Surrogate-model predictions

germanium, interstitial N paired with substitutional As / ML-HSE06 / binding energy (positive if they attract) (Fermi level at mid-gap): 0.54 eV